## Gd2AlO5 [P21/c]
ML-r²SCAN results
estimated energy band gap: 3.73 eV

## TlUSe3 [Pm-3m]
ML-r²SCAN+rVV10 results
m_e*: 3.9 m₀

## Pr2MgNiO6 [P31c]
ML-r²SCAN results
ε_∞ (r2SCAN): 6.14

## monolayer arsenene on Ni(111)
ML-r²SCAN+rVV10 results
energy per unit area to separate the interface into unrelaxed slabs: 1.70 J/m^2

## Na3Ca3AlP4 [P6_3mc], Fe replacing Al (FeAl)
an ML model of the study of a defect (r²SCAN, against HSE06's band edges, with one trapped carrier's self-interaction removed) results
remark: further charges may be stable
energy of formation of the defect with the Fermi energy at the gap centre, in the growth limit that favours it: 0.30 eV

## In3GaSi4 [P-4n2]
ML-HSE06 results
ΔH_f: 0.10 eV/atom

## K3LiTa4Br12Cl12 [P312]
ML-r²SCAN+rVV10 results
ΔH_f: -1.55 eV/atom

## crystalline Ta3Ti/amorphous Al2O3, interfacial oxygen 2 nm⁻²
ML-r²SCAN results
remark: a learned potential made the glass
work per unit area to separate the interface without relaxation: 2.87 J/m^2

## CuAl3As2Te2 [P-4m2]
ML-r²SCAN results
shear modulus: 34.1 GPa

## a-Si–B–H (26 at.% Si, 70 at.% B and 4 at.% H, 2.212 g/cm3)
ML-r²SCAN+rVV10 results
remark: a learned potential made the glass
modulus of elasticity in tension: 185 GPa

## NiAg3 [P6_3/mmc]
ML-r²SCAN results
shear modulus: 34.9 GPa

## La5V10Se7S16 [F-43m]
ML-r²SCAN results
intraband plasma energy at the r2SCAN level: 0.30 eV